Approximate values from a learned model for known or invented materials:

At the ML-r2SCAN+rVV10 level, Cs3Sm2AgTe5 (space group P-1) shows an enthalpy of formation of -1.41 eV atom⁻¹. At the ML-r2SCAN+rVV10 level, Te24O49 (space group P1) shows an enthalpy of formation of -1.10 eV atom⁻¹.